Estimates, from a fitted model

# ML-estimated elastic constant C12 [GPa]; ML-estimated volume per atom [Å³]; ML-estimated bulk modulus [gigapascals]
Ru2NiAl: 202, 12.92, 226
Re₀.₅₉W₀.₄₁ (P6₃/mmc): 246, 15.09, 347
Sc₆Ni₁₅.₈₅Cu₀.₁₅Si₇: 114, 13.10, 160
Fe₂MoO₆ (P321): 126, 11.02, 159
Cr0.39Ir0.61 (Im-3m): 149, 13.55, 274
Co₀.₉₀₄Pd₀.₀₉₆ (Im-3m): 124, 11.66, 182
Co₃Ge: 141, 11.36, 192
OsAg: 149, 15.36, 205
Rb₂AgBiI₆: 15.1, 42.4, 18.4
Nd₀.₈Y₀.₂: 25.0, 33.5, 34.3
SiCoPt: 152, 12.62, 232
In4GeO8: 122, 12.48, 169
B2CCa: 62, 11.48, 122
Fe₂.₉₂₅Ba₀.₀₀₁₆Ca₀.₀₇₉₄Mg₀.₀₆₉Al₁.₉Si₃O₁₂: 111, 9.58, 178
Ni2.432Ge0.608Al0.88Ta0.08: 141, 12.10, 171
V0.7Mn0.3: 112, 13.07, 180